Learned estimates of DFT results for possibly hypothetical materials.

formula; space group; system; method; remark; result
Sr3Ca2Si2N6; C2/c, monoclinic; C incorporated on the N sublattice; ML-DD-RSH-CAM; further charges may be stable; E(1-/0) - E_VBM 1.8 eV
amorphous Zr61Ti22Si12Hf5 oxide; -; -; ML-r²SCAN; a learned potential made the glass; DC dielectric constant 21
a-Sr0.6Ta0.4O1.6/Ge interface; -; -; ML-r2SCAN with hybrid band edges; "a learned potential made the glass; this method failed a lab check"; electron injection barrier 2.5 eV
SnPbO3 (11-20); R-3, rhombohedral; -; ML-r2SCAN+rVV10; -; IP 6.0 eV
LaGaV2O8; P-3m1, trigonal; -; ML-r²SCAN; -; electron effective mass m* 4 m₀
Cd4Hg6Se5S5; P-4m2, tetragonal; -; ML-r²SCAN; -; clamped-ion permittivity ε_∞ computed with the r2SCAN functional 10
CaNi deposited on a-ZrO2; -; -; ML-r²SCAN; "a learned potential made the glass; this method failed a lab check"; effective work function (EWF) 3.6 eV
bilayer MgGeS3; -; -; ML-r2SCAN+rVV10; this method failed a lab check; interfacial work of separation 0.23 J m⁻²
C17H16O3; P21, monoclinic; -; ML-r2SCAN+rVV10; -; effective hole mass 10 m₀
Ti2W3Mo5Re4; P4/mmm, tetragonal; -; ML-r²SCAN; -; rigidity modulus 143 GPa
Ta3Si9Ir15W; Fddd; -; ML-r²SCAN; without LO-TO splitting; highest phonon wavenumber at q = 0 (without LO–TO splitting) 483 cm⁻¹
a-Hf0.71Zr0.18Si0.11Ox; -; -; ML-r2SCAN with HSE06's shift; "a learned potential made the glass; this method failed a lab check"; predicted band gap energy by the Tauc method 5.4 eV
Rb4Cu2HgO4 (311); Pbam, orthorhombic; -; ML-r2SCAN+U+rVV10; -; IP 3.1 eV
Mg12Zn15Hg8Se5 (010); Cmc21, orthorhombic; -; ML-r²SCAN; -; surface energy σ 0.4 J m⁻²
Ca0.5Pb0.5HfO3/K0.5Na0.5SbO3 on PrScO3(001); -; -; an ML model of a dielectric-dependent hybrid+SOC; this method failed a lab check; conduction band discontinuity ΔE_c (positive if higher in K0.5Na0.5SbO3) -3.6 eV
La6Tl3N2 (001); I4/mmm, tetragonal; -; ML-r²SCAN; -; electron work function 2.8 eV
Hf; P63/mmc, hexagonal; dilute Ni dopant; ML-r²SCAN; -; solution energy referenced to the solute's elemental chemical potential 0.7 eV
GaAgW2Se3S3; I-42d, tetragonal; Ag vacancy diffusion, ion charge: 1, path: the easiest; ML-r2SCAN+rVV10 on a learned potential's paths; -; barrier height for migration 0.7 eV
NaErCl4; P2/c, monoclinic; -; ML-r²SCAN; -; clamped-ion permittivity ε_∞ computed with the r2SCAN functional 2.7
Ba6Si3O4 (101); I-42d, tetragonal; -; ML-r2SCAN+rVV10; -; surface energy σ 0.6 J m⁻²
I-42d AgInSe2(101) on P4/nmm LaSF(101), fit 3; -; -; ML-r2SCAN+rVV10; this method failed a lab check; separation work 0.7 J m⁻²
Ta (110)/Ta2O5 (111) (B-type pentoxide type) stack; -; -; ML-r2SCAN+rVV10 with HSE06 band edges; -; Schottky barrier height for electrons 0.7 eV
amorphous As26Ge37Sb33S4; -; -; ML-r2SCAN with HSE06's shift; "a learned potential made the glass; this method failed a lab check"; predicted band gap energy by the Tauc method 0.3 eV
NbAlB4; Immm; (011) surface; ML-r²SCAN; -; electron work function 4.5 eV